Estimates, from a fitted model

For each compound: ML-estimated Hill shear modulus [GPa]; ML-estimated total thermal conductivity [W/m·K]; ML-estimated fusion temperature [K]
Ti$_3$Si$_{0.78}$Ge$_{0.22}$C$_2$: 140 35.1 2481
Zn3Ir7: 100 26.2 1801
Mg$_3$Al$_2$Ge$_3$O$_{12}$: 90 4.30 1897
Mo$_2$Se: 44 8.6 1704
LiClF4: 7.9 1.13 311
VPd: 90 36.2 1841
Al$_2$Fe$_3$Ge$_3$O$_{12}$: 80 4.10 1689
CrCoNi$_{0.99}$Pd$_{0.01}$: 90 26.6 1496
PPb$_2$Se$_2$ClO$_8$: 20 0.94 942
Al$_{0.752}$O$_{0.048}$Co$_{6.32}$W$_{0.88}$: 100 19.1 1539
Ag$_2$CoAl: 53 47.9 1221
ScCrF$_6$: 43 4.52 1680
SrDy2Ga2O7: 77 2.86 1928
Ca$_{1.31}$Ba$_{0.69}$NiO$_2$Cu$_2$S$_2$ (I4/mmm, No. 139): 40 1.69 1495
Zn$_{0.74}$Fe$_{0.126}$N$_{0.054}$Mg$_{0.08}$Al$_{1.99}$O$_4$: 100 8.2 1953
EuCu$_3$: 27 33.1 1054